ML-DFT (r2SCAN) gives the (001) facet of RhZr2 in Pnma an electron work function of 3.3 eV.